trigonal silicon nitride (10$\bar{1}$0)/orthorhombic strontium stannate (001) interface by ML-r2SCAN+rVV10 with HSE06 band edges -> valence offset (film less substrate) 2.13 eV
BaMo4O8(PO4)2 in I-42m, Pr on Ba's site, in the growth that favours it most by ML-r2SCAN with HSE06 band edges (remark: further charges may be stable) -> formation energy with Fermi level in mid gap 2.68 eV